# Estimates from a network trained on simulations for materials that may not exist (not simulated directly)

ML-r²SCAN run on triclinic SrB₅O₇F₃ in P1̄ finished: refractive index = 1.49
ML-r2SCAN and HSE06 run on orthorhombic iron lutetium sulfide FeLu₂S₄ in Pnma finished: refractive index = 2.4
ML-r²SCAN run on K3MgH5 in I4/mcm finished: refractive index = 1.63
ML-r2SCAN and r2SCAN+rVV10 run on hexagonal lithium barium gallium phosphide Li₃Ba₃GaP₄ in P6₃mc finished: refractive index = 2.7
ML-r²SCAN run on monoclinic Zr(SeO₃)₂ in P2₁/c finished: refractive index = 1.9
ML-r2SCAN and r2SCAN+rVV10 run on orthorhombic lutetium bismuth sulfide LuBiS₃ in Pnma finished: refractive index = 2.8
ML-r2SCAN and r2SCAN+rVV10 run on Ag2MgSnS4 in I-42m finished: refractive index = 2.4
ML-HSE06 run on monoclinic CoB₂Se₂S₂ in P2₁/c finished: refractive index = 2.8